Surrogate-model predictions

ML-estimated r2SCAN+rVV10 gives P63/mmc Hf(10-10) grown on Pnma Ru4Si3(001) a work of separation of 4.7 J/m².
ML-estimated r2SCAN+rVV10 predicts that I-42d CuGaS2(110) grown on F-43m InSb(110) has a work of separation of 0.4 J/m².
ML-estimated r2SCAN+rVV10 predicts that Pnma TiB(101) grown on F-43m BeTe(110) (remark: this method failed a lab check: work of separation) has a work of separation of 1.9 J/m².
ML-estimated r2SCAN+rVV10 gives P63/mmc Ti2GaN(0001) grown on Cmcm CaTi2O4(010) a work of separation of 4.1 J/m².
ML-estimated r2SCAN+rVV10 gives P63/mmc Zn(0001) on P42/mnm CoF2(100) (remark: this method failed a lab check: work of separation) a work of separation of 0.5 J/m².
ML-estimated r2SCAN+rVV10 gives P21/m NbSe3(001) grown on R3m InSe(0001) (remark: this method failed a lab check: work of separation) a work of separation of 0.3 J/m².
ML-estimated r2SCAN+rVV10 predicts that Pm-3m ErMg(100) grown on Pm-3n Nb3Ge(111) has a work of separation of 3 J/m².
ML-estimated r2SCAN+rVV10 gives P4/mmm CuAu(101) grown on Pbcn BiVO4(010) (remark: this method failed a lab check: work of separation) a work of separation of 0.8 J/m².
ML-estimated r2SCAN+rVV10 gives P4/mmm BaNb7O9(001) grown on Pm-3m TiRe(100) a work of separation of 2.1 J/m².
ML-estimated r2SCAN+rVV10 gives R-3m KNdTe2(0001) grown on P-3m1 Mg3Sb2(10-11) a work of separation of 0.4 J/m².
ML-estimated r2SCAN+rVV10 predicts that Fm-3m Co2FeAl(110) grown on Pnma NaMgF3(010) (remark: this method failed a lab check: work of separation) has a work of separation of 0.6 J/m².
ML-estimated r2SCAN+rVV10 predicts that P63/mmc Ta2AlC(0001) grown on P42/mnm MnF2(100) (remark: this method failed a lab check: work of separation) has a work of separation of 2.2 J/m².
ML-estimated r2SCAN+rVV10 gives C2/m Hf2Te(001) grown on P4/mmm SrNb4O6(001) a work of separation of 1 J/m².
ML-estimated r2SCAN+rVV10 gives P63/m Nb3Se4(10-10) grown on P63/mmc PtSn(10-10) a work of separation of 1.3 J/m².
ML-estimated r2SCAN+rVV10 predicts that Fd-3m LaPt2(110) grown on I4/mmm Bi2O2Se(103) (remark: this method failed a lab check: work of separation) has a work of separation of 1.9 J/m².
ML-estimated r2SCAN+rVV10 predicts that Pbcn FeAl3Si2(110) grown on Cmcm V2B3(010) has a work of separation of 3.9 J/m².